Machine-learning estimates for possibly hypothetical materials (not simulated directly).

SrB4Se7 [Pmn2_1], (010) surface plane by ML-r²SCAN => ionization potential 4.9 eV
DyCuOSe [P4/nmm], (102) surface plane by ML-r²SCAN+rVV10 (remark: 4f levels left out) => ionization potential 3.9 eV